| Formula | Space group | Functional | Static dielectric constant |
|---|---|---|---|
| BaO6Sr2Te | #10 | ML-r²SCAN+U and HSE06 | 15.3 |
| CaFeO12P3Sn | #148 | ML-r²SCAN+U and HSE06 | 9.7 |
| In2Se3TeZn | #1 | ML-r²SCAN and r²SCAN+rVV10 | 10.6 |
| copper zinc tin oxide (CuZnSnO4) | #74 | ML-r2SCAN | 10.5 |
| AgSSe2TlZr | #1 | ML-r²SCAN, with HSE06's ε∞ | 27.0 |
| vanadium tungsten oxide (V2W2O11) | #2 | ML-r2SCAN | 62.0 |
| C24H30O18P6Tb2 | #2 | ML-r²SCAN and r²SCAN+rVV10 | 4.42 |
| strontium bismuth indium oxide (Sr3BiInO6) | #221 | ML-r2SCAN | 34.2 |